Approximate values from a learned model

[ML-r2SCAN] Sr₂SnO₈H₈ [Cc]: conduction-band effective mass = 0.48 m_e
[ML-r2SCAN] Al₅Nb₃O₁₂ (aluminum niobium oxide) [P3̄c1]: formation energy from the elements = -3.02 eV/atom
[ML-r²SCAN+rVV10] NbAsSe₅ [P1]: formation energy from the elements = -0.46 eV/atom
[ML-r2SCAN] Fe₇As₄ (iron arsenide) [P6̄m2]: shear modulus G = 37.5 GPa
[ML-r2SCAN] VCu [P4/nmm]: shear modulus G = 62 GPa
[ML-r²SCAN+rVV10] GdS2 [P4/nmm], (110) surface: E_surf = 0.73 J m-2
[ML-r²SCAN+U] CoLuB₂O₆ [P1̄]: effective mass of a hole (m*h) = 4.5 m_e
[ML-HSE06] Y₃AlS₆ (yttrium aluminum sulfide) [Cmc2₁]: clamped-ion dielectric permittivity ε(∞) = 5.45
[ML-r²SCAN+rVV10] SrMg₄₀Zn₇N₃₂ (strontium magnesium zinc nitride) [Imm2]: shear modulus G = 70 GPa
[ML-r²SCAN+rVV10] POBr₂F (phosphoryl dibromide fluoride) [P2₁/c]: conduction-band effective mass = 1.04 m_e
[ML-r²SCAN+rVV10] amorphous Ge26As41Se33 (remark: a learned potential made the glass): formation energy per atom = -0.03 eV/atom
[ML-r2SCAN] Cs4W8Se7S12 [P4/n], neutral Se vacancy, Se-rich: formation enthalpy = 2.70 eV
[ML-HSE06] Ni₃Cu₃GaNbI₂₀ [P1̄]: estimated VBM–CBM gap = 0.78 eV
[ML-r²SCAN+rVV10] amorphous GeTeS (atomic ratio Ge:Te:S = 40:26:34) (remark: a learned potential made the glass): elastic modulus = 24.2 GPa
[ML-r²SCAN+rVV10 with HSE06 band edges] Fm-3m SrCl2(111) on Fd-3m ZnFe2O4(100): band offset VBM(SrCl₂) − VBM(ZnFe₂O₄) = -0.71 eV
[ML-r²SCAN+rVV10] amorphous Al₁₆.₅Ge₁₅.₇Si₇.₁O₄₁.₉N₁₈.₈ (remark: a learned potential made the glass): density ρ = 3.71 g/cc